Estimates for ideal, clean interfaces

Compound	Method	Remark	Result
Pu2C3-type Y2C3 (100) deposited on trigonal Co2AlSi2 (01-11)	surrogate r2SCAN+rVV10	-	interface separation energy 2.33 J/m^2
tetragonal TiAlN2 (001) [rock salt (100)] deposited on cubic FeNi3 (111)	surrogate r2SCAN+rVV10	-	interface separation energy 3.03 J/m^2
P63/mmc Tb(10-10) on P63/mmc Ti2GaN(0001)	surrogate r2SCAN+rVV10	-	interface separation energy 2.93 J/m^2
ReO3-type UO3 (100) deposited on cubic RbMnF3 (100)	surrogate r2SCAN+rVV10	-	interface separation energy 0.98 J/m^2
Al3Sc (111)/MgO (110) interface	surrogate r2SCAN+rVV10	this method failed a lab check: a work of adhesion's change between two substrates	work of interfacial separation per unit area 1.7 J/m^2
face-centered cubic Ag (100) deposited on skutterudite CoSb3 (110)	surrogate r2SCAN+rVV10	this method failed a lab check: work of separation	interface separation energy 1.58 J/m^2
Co(0001) on TiAl-ended Ti3AlC(001) (antiperovskite structure)	surrogate r2SCAN+rVV10	this method has passed no lab check, and failed one on pairs that react	work of interfacial separation per unit area 3.69 J/m^2
body-centered cubic Li (110) deposited on TiSi2 (010) [Fddd]	surrogate r2SCAN+rVV10	-	interface separation energy 1.75 J/m^2